Surrogate-model predictions

## Be2C (111) (Fm-3m) grown on Cu2CdSiTe4 (103) (I-42m)
estimated r2SCAN+rVV10 results
work of separation: 0.58 J/m²

## Pd (001) on a rutile-structured TiO2 (101) substrate
estimated r2SCAN+rVV10 results
remark: this method failed a lab check: a work of adhesion's change between two substrates
work of separation: 1.31 J/m²

## Co (0001) on a W-ended W2B (001) substrate
estimated r2SCAN+rVV10 results
remark: this method has passed no lab check, and failed one on pairs that react
work of separation: 5.61 J/m²

## ScNi2 (111) (Fd-3m) grown on CaBr2 (110) (Pnnm)
estimated r2SCAN+rVV10 results
remark: this method failed a lab check: work of separation
work of separation: 0.73 J/m²

## NiAl (110) on a Li-ended LiAlO2 (101) substrate
estimated r2SCAN+rVV10 results
remark: this method failed a lab check: a work of adhesion's change between two substrates
work of separation: 0.88 J/m²

## P-6m2 WN(10-10) on R-3m RbTbS2(10-11)
estimated r2SCAN+rVV10 results
remark: this method failed a lab check: work of separation
work of separation: 0.32 J/m²

## Y(0001) on MoSi2(101) (molybdenum disilicide structure)
estimated r2SCAN+rVV10 results
remark: this method has passed no lab check, and failed one on pairs that react
work of separation: 3.42 J/m²

## I4/mmm MoSi2(001) on Fm-3m NiO(100)
estimated r2SCAN+rVV10 results
remark: this method failed a lab check: work of separation
work of separation: 1.37 J/m²

## PrN (100) (Fm-3m) grown on Ba4Sb2O (001) (I4/mmm)
estimated r2SCAN+rVV10 results
work of separation: 0.65 J/m²

## Ca (110) (Fm-3m) grown on Y2BiO2 (101) (I4/mmm)
estimated r2SCAN+rVV10 results
work of separation: 1.86 J/m²

## RuB2 (110) (Pmmn) grown on YB2 (10-11) (P6/mmm)
estimated r2SCAN+rVV10 results
work of separation: 3.36 J/m²

## NdMg2 (111) (Fd-3m) grown on GaN (10-10) (P63mc)
estimated r2SCAN+rVV10 results
remark: this method failed a lab check: work of separation
work of separation: 2.71 J/m²

## Al (100) (Fm-3m) grown on LaBi (100) (Fm-3m)
estimated r2SCAN+rVV10 results
work of separation: 1.14 J/m²

## YbPd (110) (Pm-3m) grown on LaZn (110) (Pm-3m)
estimated r2SCAN+rVV10 results
work of separation: 2.06 J/m²

## ZrSiS (001) (P4/nmm) grown on Ti (10-10) (P63/mmc)
estimated r2SCAN+rVV10 results
work of separation: 2.69 J/m²

## TiN (100) (Fm-3m) grown on RbCaF3 (100) (Pm-3m)
estimated r2SCAN+rVV10 results
remark: this method failed a lab check: work of separation
work of separation: 1.33 J/m²

## AlN (11-20) (P63mc) grown on LaBO3 (101) (Pnma)
estimated r2SCAN+rVV10 results
work of separation: 1.44 J/m²

## Fd-3m YIr2(110) on I4/mcm Mo2B(101)
estimated r2SCAN+rVV10 results
work of separation: 5.75 J/m²

## PdSb2 (100) (Pa-3) grown on LaCd (100) (Pm-3m)
estimated r2SCAN+rVV10 results
work of separation: 2.24 J/m²

## I4/mmm Y2BiO2(001) on Pnnm Pd2B(010)
estimated r2SCAN+rVV10 results
work of separation: 2.75 J/m²

## Fm-3m Pb(111) on Pnnm CuSe2(001)
estimated r2SCAN+rVV10 results
work of separation: 1.02 J/m²

## Cd (0001) on an OsO2 (101) substrate
estimated r2SCAN+rVV10 results
remark: this method has passed no lab check, and failed one on pairs that react
work of separation: 1.16 J/m²

## As2Se3 (010) (P21/c) grown on PbSe (110) (Fm-3m)
estimated r2SCAN+rVV10 results
work of separation: 0.39 J/m²

## TmTl (110) (Pm-3m) grown on SrZn2P2 (0001) (P-3m1)
estimated r2SCAN+rVV10 results
remark: this method failed a lab check: work of separation
work of separation: 1.6 J/m²

## SnO2 (100) (P42/mnm) grown on AuI (001) (P42/ncm)
estimated r2SCAN+rVV10 results
work of separation: 0.26 J/m²

## Ir (110) (Fm-3m) grown on YCuS2 (001) (Pnma)
estimated r2SCAN+rVV10 results
remark: this method failed a lab check: work of separation
work of separation: 1.63 J/m²

## Pmmn CuTe(001) on P42/nmc Nb4O5(101)
estimated r2SCAN+rVV10 results
work of separation: 1.5 J/m²

## Mg (0001) (P63/mmc) grown on ZnGa2Se4 (100) (I-4)
estimated r2SCAN+rVV10 results
remark: this method failed a lab check: work of separation
work of separation: 0.68 J/m²

## Fm-3m Co(100) on Pm-3m SrTiO3(110)
estimated r2SCAN+rVV10 results
remark: this method failed a lab check: work of separation
work of separation: 1.3 J/m²

## YNi2 (110) (Fd-3m) grown on P2O5 (100) (Pnma)
estimated r2SCAN+rVV10 results
remark: this method failed a lab check: work of separation
work of separation: 2.54 J/m²

## ZrSi2 (001) (Cmcm) grown on TiGa3 (112) (I4/mmm)
estimated r2SCAN+rVV10 results
work of separation: 2.35 J/m²

## TiH2 (112) (I4/mmm) grown on In2Ge2O7 (110) (C2/m)
estimated r2SCAN+rVV10 results
remark: this method failed a lab check: work of separation
work of separation: 1.99 J/m²